Surrogate-model predictions

Within ML-estimated HSE06, S replacing a N atom paired with substitutional Zr on the B sublattice in BN (F-43m) is found to have a pair binding energy at total charge 0 of 1.5 eV. Within ML-estimated HSE06, the P_N-Ta_Ga pair in wurtzite GaN is found to have a fixed-charge binding energy for P_N(0) + Ta_Ga(0) → P_N–Ta_Ga(0) of 0.33 eV. Within ML-predicted HSE06, beryllium substituting for gallium next to tellurium in place of one arsenic atom in zinc-blende GaAs is found to have a charge-conserving binding energy for Be_Ga(-1) + Te_As(+1) → Be_Ga–Te_As(0) of 0.48 eV. Within surrogate HSE06, Ba on the Ti site paired with Y on the Ti site in anatase TiO2 (remark: shallow levels aren't counted) is found to have a 0/-1 ionization level above the VBM of 1.04 eV. P at a site normally held by O in the first coordination shell of an extra Cr atom between lattice sites in monoclinic ZrO2 (P21/c) was studied in surrogate HSE06, where its neutral complex dissociation energy equals 2.47 eV. Lu on Sn moving with a neighbouring V_Sn with charge -5 in SnO2 (P42/mnm) (rutile) was studied in ML-estimated r2SCAN, where its migration enthalpy equals 2.89 eV. Interstitial Re, q = +2 in HfZrO4 (Pc) (ordered ferroelectric) was studied in ML-predicted r2SCAN, where its kinetic barrier to long-range diffusion equals 2.41 eV. Within ML-HSE06, a complex of a S_O substitution and Y in place of one Hf atom in monoclinic HfO2 is found to have a binding energy with the Fermi level at the host's own trapped hole's level of 1.39 eV. Within ML-HSE06, interstitial H paired with an extra, interstitial Mn atom in Si-I (remark: shallow levels aren't counted) is found to have a +1/0 ionization level above the VBM of 0.67 eV. Within ML-HSE06, Se_O–V_O pair carrying total charge 0 in Y3Al5O12 (Ia-3d) (garnet) is found to have a migration enthalpy of 3.79 eV. Within ML-predicted HSE06, a complex of La substituting for Ca and a Li_Ca substitution in fluorite CaF2 (remark: shallow levels aren't counted) is found to have a 0/-1 level below the conduction band minimum of 0.09 eV. Within surrogate HSE06, As on Ga's site next to I on O's site in β-Ga2O3 (remark: shallow levels aren't counted) is found to have a location of ε(+5/+3) above the valence band edge of 0.11 eV.